Li4Hf3O8 [R-3m] by ML-r2SCAN with spin–orbit coupling -> energy separation of the spin-split conduction bands 0.0 meV
RaHoInO4 [Pbcn] by ML-r2SCAN+rVV10 (remark: 4f levels left out) -> estimated minimum direct energy gap 3.03 eV
InSbSe [Cm] by ML-r2SCAN+rVV10 and r2SCAN -> hole-polaron mass m_pol 0.63 m₀
IrV3O9 [Cc] by ML-DFT-r2SCAN -> energy separation to the next conduction band 0.13 eV
Sr2AuGa4Sb3 [P-4m2] by ML-DFT-r2SCAN -> reflectivity for light of wavelength 450 nm 54.9 %
Sc5MgGa4 [P4/mmm] by ML-DFT-r2SCAN -> interband ε2 at 2 eV 25.2
tetragonal silver monoxide by ML-DFT-r2SCAN -> hole effective mass in the ab plane 1.74 m₀
Y6Mg23Sn [Fm-3m] by ML-DFT-r2SCAN -> interband ε2 at 1.5 eV 28.9
Ca2Rh3Ir [R-3m] by ML-DFT-r2SCAN -> reflectivity for light of wavelength 633 nm 71.9 %
Sr3LaMg4 [P4/mmm] by ML-DFT-r2SCAN -> interband ε2 at 2 eV 11.5
Ga2Al [I4/mmm] by ML-r2SCAN+rVV10 -> net magnetic moment μ 0.000 μB per atom
Pt5Sc2In [Fddd] by ML-DFT-r2SCAN -> N(EF) including spin-orbit coupling 0.344 per eV per atom
BaBi2S4 [Cmcm] by ML-r2SCAN+rVV10 -> Poisson ratio 0.315
C20F40Ag2N2O6S8 [C2] by ML-r2SCAN+rVV10 -> energy separation to the next conduction band 0.07 eV
mercury(I) molybdate [C2/c] by ML-DFT-r2SCAN -> stiffness coefficient c66 17.0 GPa
Fe(110) on a TiO2-ended SrTiO3(001) substrate by ML-r2SCAN+rVV10 (remark: this method failed a lab check) -> work of adhesion Wad (at most 2γ_metal) 1.96 J/m^2
Pm-3m VRh3(110) on Cmc21 MoP2(010) by ML-r2SCAN+rVV10 -> contact potential difference V_CPD -0.65 eV
Mg6PtGa [I4/mmm] by ML-DFT-r2SCAN -> spin-orbit-corrected cohesive energy E_coh 2.54 eV per atom
NdNiCuGa2 [P4/nmm] by ML-DFT-r2SCAN -> interband ε2 at 1.5 eV 17.0
HgZnGa4O8 [R3m] by ML-DFT-r2SCAN -> me* along c 0.216 m₀
La4Ag3Cl2 [Pmma] by ML-DFT-r2SCAN -> interband ε2 at 1.5 eV 15.4
yttrium oxide sulfide [Cmcm] by ML-DFT-r2SCAN -> max. polar LO freq. 605 cm^-1
CaY2Au3 [P4/mmm] by ML-DFT-r2SCAN -> optical dielectric constant (imaginary part, 633 nm) 4.7
Sr5CeThGaP7 [P2/m] by ML-DFT-r2SCAN -> effective longitudinal optical phonon frequency 30.8 meV